Neural-network predictions (not first-principles results).

According to ML-DFT-r2SCAN, Nb4Ni3Bi8C6S12 (C2, monoclinic) has a plasma frequency of 1.43 eV.
According to an ML model of a dielectric-dependent hybrid + spin-orbit coupling, the KNbO3–PbTiO3 heterointerface (substrate: KTaO3(001)) (remark: this method failed a lab check) has an electron barrier from the first layer into the second of 0.47 eV.
At the ML-r2SCAN+rVV10 level, Hf3O5(O2) (P21/c, monoclinic) shows a predicted band gap of 3.72 eV.
At the ML-r2SCAN+rVV10 level, rubidium hexabromotellurate(IV) (P42/mnm, tetragonal) shows a formation energy of -1.14 eV/atom.
At the ML-r2SCAN+rVV10 with HSE06 band edges level, Pm-3m Sc3InN(100) on Fm-3m GeTe(100) (remark: this method failed a lab check) shows an electron barrier of 0.24 eV.
At the ML-DFT-HSE06 level, antimony-site nitrogen in ScSb3Te6 (R-3m, rhombohedral) (remark: further charges may be stable) shows a transition level above valence band (0/-1) of 0.31 eV.
According to ML-r2SCAN+rVV10 with HSE06 band edges, Ta2N(0001) on top of ZnGeAs2(110) (remark: this method failed a lab check) has an electron barrier of 0.43 eV.
According to ML-r2SCAN on a learned potential's paths, oxygen diffusion via vacancies in Sm2O2(GeN2) (P-3m1, trigonal) (ion charge: -2, path: the easiest) has a migration barrier of 0.75 eV.
At the ML-DFT-HSE06 level, Sr2ScAlTe5 (Cmc21) shows an electronic permittivity of 7.17.
At the ML-DFT-r2SCAN level, SrAu2InAl (I-4m2) shows a plasma frequency of 5.86 eV.
At the ML-DFT-r2SCAN level, CaLa4In5Mo2W (P4/mmm, tetragonal) shows a formation energy of -0.29 eV/atom.
At the ML-DFT-r2SCAN level, YCo2As2 (I4/mmm, tetragonal) shows a resistivity at 300 K of 24.3 μΩ cm.
At the ML-DFT-r2SCAN level, Hf3Sc3B4Rh2 (Cm, monoclinic) shows a formation energy of -0.76 eV/atom.
At the ML-DFT-r2SCAN level, GaNi24Sn26 (P-62m, hexagonal) shows a formation energy of -0.16 eV/atom.
At the ML-DFT-r2SCAN level, a stack with a mixed oxide of holmium (75%) and phosphorus (25%) between amorphous SiO2 and amorphous HfO2 (remark: a learned potential made the glass; this method failed a lab check; the HfO2 is largely crystalline) shows a threshold shift of -0.316 V.
According to ML-r2SCAN+rVV10 with HSE06 band edges, the Ba2OTe(001)/Cu2ZnGeSe4(101) heterojunction has a valence offset (film less substrate) of -0.24 eV.